According to ML-r2SCAN+rVV10, amorphous Ge40As17Se38S5 (remark: a learned potential made the glass) has a Young's modulus of 29.9 GPa.